Crystal  Space group  Theory  Hole effective mass m_p* [mₑ]
Ni4SnPb3O12  #63  ML-DFT (r2SCAN)  3.3
CuCd3Cl8  #12  ML-r2SCAN+rVV10  4.6